Predictions of a model fitted to DFT for materials that may not exist

At the ML-r²SCAN level, the (112) surface of Pt2MnSi (Pmmm) shows a surface energy γ of 1.27 J m⁻².